We used a machine-learned model to estimate what the named method would give for every value below; these are not calculations or measurements. Some random noise has been added.

With ML-estimated HSE06, the binding energy (separated minus paired, all defects neutral) for the nearest-neighbour pair of the Cl_i defect and a single Ni interstitial in GaN is 2.10 eV.
What does ML-estimated r2SCAN+rVV10 give for the relaxed work of separation (cost per unit area of detaching the film, with the impurity on the more favourable face) of the Pt(001)/Li2O(110) (antifluorite structure) interface after the addition of 4.5 atoms/nm² of N (remark: this method failed a lab check: a work of adhesion's change between two substrates)? 1.2 J/m2.
Property: incremental interstitial binding energy; system: the dopant-decorated vacancy Ge3V in silicon after capturing one B atom in an interstitial position (remark: all defects neutral); ML-estimated HSE06 value: 6.96 eV.
Entry for a single Mn interstitial at the junction of NbGe2 (CrSi2 type) and Si(001) (remark: an idealized interface): ML-estimated r2SCAN interface segregation energy (lowest-energy interface site minus semiconductor bulk site) = -1.90 eV.
The table lists the ML-estimated r2SCAN best-site segregation energy for an interstitial Pt atom at the interface between NiSi (MnP type) and SiGe(110) (remark: an idealized interface) as about -2.73 eV.
Property: pair binding energy (neutral charge states, negative if unbound); system: the Cr_i defect next to an extra Au atom between lattice sites in germanium; ML-estimated HSE06 value: 0.61 eV.
Modelling a film of Rh(111) on TiO2(110) (rutile structure) with 2.6e14 atoms/cm² of Cl at the interface (remark: not checked against measurements) with ML-estimated r2SCAN, one finds that the work of separation (relaxed, with the impurity staying on whichever surface gives the lower energy) is 0.2 J/m2.
